Estimated by a model fitted to DFT

ferroelectric orthorhombic hafnium oxide, vacancy–tin complex (V_O–Sn_Hf) by estimated HSE => binding energy (positive if they attract) (Sn_Hf(0) + v_O(+2) → Sn_Hf–v_O(+2)) 0.51 eV
IGZO [No. 10], lanthanum–gallium complex (La_Ga–Ga_Zn), chemically ordered alloy by surrogate HSE => binding energy (positive if they attract) (Fermi level at the conduction band's bottom) 0.1 eV
β-gallium oxide, silicon–lanthanum complex (Si_O–La_Ga) by ML-HSE => binding energy (positive if they attract) (La_Ga(0) + Si_O(+2) → La_Ga–Si_O(+2)) 0.55 eV
wurtzite gallium nitride, phosphorus–manganese complex (P_N–Mn_Ga) by surrogate HSE => binding energy (positive if they attract) (Fermi level at the conduction band's bottom) 0.12 eV
4H-SiC [P63mc], Cl on C's site next to Pd on C's site by ML-HSE => binding energy (positive if they attract) (Cl_C(+2) + Pd_C(-1) → Cl_C–Pd_C(+1)) 1.97 eV
alpha-quartz silica, hafnium–arsenic complex (Hf_Si–As_Si) by surrogate HSE => binding energy (positive if they attract) (As_Si(+1) + Hf_Si(0) → As_Si–Hf_Si(+1)) 0.26 eV
sinoite (disilicon dinitride oxide), copper–carbon complex (Cu_Si–C_N) by ML-HSE => binding energy (positive if they attract) (C_N(0) + Cu_Si(-1) → C_N–Cu_Si(-1)) 0.94 eV
anatase (titanium dioxide), niobium–molybdenum complex (Nb_Ti–Mo_Ti) by ML-estimated HSE => binding energy (positive if they attract) (Mo_Ti(+1) + Nb_Ti(+1) → Mo_Ti–Nb_Ti(+2)) -0.09 eV
ceria (CeO2), vacancy–rhenium complex (V_O–Re_Ce) by ML-predicted HSE => binding energy (positive if they attract) (Re_Ce(-1) + v_O(0) → Re_Ce–v_O(-1)) 0.82 eV
β-silicon nitride [No. 176], magnesium–lutetium complex (Mg_Si–Lu_Si) by estimated HSE => binding energy (positive if they attract) (Lu_Si(-1) + Mg_Si(-2) → Lu_Si–Mg_Si(-3)) -1.23 eV
wurtzite zinc oxide [No. 186], oxygen–gallium complex (O_Zn–Ga_Zn) by estimated HSE => binding energy (positive if they attract) (Ga_Zn(+1) + O_Zn(+1) → Ga_Zn–O_Zn(+2)) -0.11 eV
α-Al2O3 [R-3c], P on Al's site next to Re on Al's site by ML-estimated HSE => binding energy (positive if they attract) (P_Al(0) + Re_Al(0) → P_Al–Re_Al(0)) 1.29 eV
HfZrO4 [Pc], S on O's site next to Zr on Hf's site, an ordered alloy by ML-HSE => binding energy (positive if they attract) (S_O(+2) + Zr_Hf(0) → S_O–Zr_Hf(+2)) 0.19 eV
w-aluminum nitride, aluminum–gallium complex (Al_i–Ga_Al) by estimated HSE => binding energy (positive if they attract) (Ga_Al(0) + Al_i(-1) → Ga_Al–Al_i(-1)) 0.55 eV
bixbyite In2O3 [Ia-3], Be on In's site next to interstitial F by ML-predicted HSE => binding energy (positive if they attract) (Be_In(0) + F_i(-1) → Be_In–F_i(-1)) 0.58 eV
rutile tin dioxide, tantalum–gallium complex (Ta_Sn–Ga_O) by ML-predicted HSE => binding energy (positive if they attract) (Fermi level at the valence band's top) -1.21 eV
ZB gallium arsenide, complex formed by interstitial vanadium and interstitial lithium by ML-estimated HSE => binding energy (positive if they attract) (between neutral defects) 0.36 eV
monoclinic ZrO2 [P21/c], Li on Zr's site next to Mg on Zr's site by ML-estimated HSE => binding energy (positive if they attract) (Li_Zr(-1) + Mg_Zr(-2) → Li_Zr–Mg_Zr(-3)) 0.42 eV
hexagonal lanthanum oxide, vacancy–carbon complex (V_O–C_La) by estimated HSE => binding energy (positive if they attract) (C_La(+1) + v_O(0) → C_La–v_O(+1)) 1.01 eV
B1 magnesium oxide, germanium–cadmium complex (Ge_Mg–Cd_Mg) by ML-estimated HSE => binding energy (positive if they attract) (Cd_Mg(0) + Ge_Mg(0) → Cd_Mg–Ge_Mg(0)) 0.2 eV
C [Fd-3m], As on C's site next to interstitial Na by ML-estimated HSE => binding energy (positive if they attract) (As_C(0) + Na_i(+1) + e⁻ → As_C–Na_i(0)) 1.62 eV
c-boron nitride, selenium–niobium complex (Se_N–Nb_B) by estimated HSE => binding energy (positive if they attract) (Nb_B(+1) + Se_N(+1) → Nb_B–Se_N(+2)) -0.5 eV
hexagonal germanium dioxide, carbon–lanthanum complex (C_i–La_Ge) by ML-estimated HSE => binding energy (positive if they attract) (La_Ge(-1) + C_i(+2) → La_Ge–C_i(+1)) 2.53 eV
diamond cubic silicon, bromine–arsenic complex (Br_Si–As_Si) by ML-estimated HSE => binding energy (positive if they attract) (Fermi level at mid-gap) 0.46 eV
zinc-blende boron arsenide, gallium–beryllium complex (Ga_B–Be_B) by ML-predicted HSE => binding energy (positive if they attract) (Fermi level at the conduction band's bottom) -0.03 eV
zinc-blende ZnSe [No. 216], silicon–scandium complex (Si_Se–Sc_Zn) by estimated HSE => binding energy (positive if they attract) (Fermi level at the conduction band's bottom) 1.08 eV
tetragonal SrTiO3 [I4/mcm], B on Ti's site next to Mg on Ti's site by estimated HSE => binding energy (positive if they attract) (between neutral defects) 0.77 eV
bixbyite scandium oxide, tungsten–chlorine complex (W_Sc–Cl_O) by ML-HSE => binding energy (positive if they attract) (Cl_O(+1) + W_Sc(+1) → Cl_O–W_Sc(+2)) 0.1 eV
2H-MoS2 [P63/mmc], Al on Mo's site next to interstitial O by ML-predicted HSE => binding energy (positive if they attract) (Al_Mo(-1) + O_i(0) → Al_Mo–O_i(-1)) 0.43 eV
zinc-blende indium phosphide, cadmium–arsenic complex (Cd_In–As_In) by estimated HSE => binding energy (positive if they attract) (between neutral defects) 1.28 eV
wurtzite beryllium oxide, fluorine–selenium complex (F_i–Se_O) by surrogate HSE => binding energy (positive if they attract) (Se_O(0) + F_i(-3) → Se_O–F_i(-3)) 1.63 eV
zinc-blende ZnS [No. 216], titanium–tin complex (Ti_Zn–Sn_Zn) by estimated HSE => binding energy (positive if they attract) (Sn_Zn(0) + Ti_Zn(+1) → Sn_Zn–Ti_Zn(+1)) 0.37 eV